Approximate values from a learned model for materials that may not exist.

Crystal; Symmetry; Theory; n(589 nm)
Mg4 O5 V1; P6_3/mmc, No. 194; ML-r²SCAN+U shifted to the HSE06 gap; 1.86
Mn1 O6 P1 Sb1; Pbcn, No. 60; ML-r²SCAN+U shifted to the HSE06 gap; 1.80
Mg1 P4; P2_1/c, No. 14; ML-r²SCAN shifted to the HSE06 gap; 3.43
F4 Fr2 O1 Te1; Cmcm, No. 63; ML-r²SCAN shifted to the HSE06 gap; 1.65
Tl4CrI6; Cccm; ML-r²SCAN+U+rVV10 shifted to the HSE06 gap; 2.43
C12H23FO3; P-1, No. 2; ML-r²SCAN+rVV10 shifted to the HSE06 gap; 1.55
SrSnS3; C2/m; ML-r²SCAN+rVV10 shifted to the HSE06 gap; 2.68
F6 Ni1 Sn1; R-3, No. 148; ML-r²SCAN+U shifted to the HSE06 gap; 1.52
Cl5 Cu1 Rb2; I4mm, No. 107; ML-r²SCAN+rVV10 shifted to the HSE06 gap; 1.196
Ag2 F6 Li1 Sc1; Fm-3m, No. 225; ML-r²SCAN shifted to the HSE06 gap; 1.64
C17H9ClSr2O2; P-1; ML-r²SCAN+rVV10 shifted to the HSE06 gap; 1.99
Ba1 Cr1 La2 O5; Immm, No. 71; ML-r²SCAN+U shifted to the HSE06 gap; 2.28
Cl9 Nb3 Tl2; C2/m, No. 12; ML-r²SCAN+rVV10 shifted to the HSE06 gap; 2.32
C8H10N4Se2; C2/c, No. 15; ML-r²SCAN+rVV10 shifted to the HSE06 gap; 2.04
As2 Ba4 Se1; Fd-3m, No. 227; ML-r²SCAN+rVV10 shifted to the HSE06 gap; 2.75
K2MoF8; C2/m; ML-r²SCAN shifted to the HSE06 gap; 1.58